Neural-network predictions for materials that may not exist (not simulated directly).

P6₃/mmc Lu (101̄0) contact on Cmce Bi₂TeO₆ (010) | ML-r2SCAN+rVV10 with HSE06 band edges (remark: this method failed a lab check) | Schottky barrier height for electrons: 0.24 eV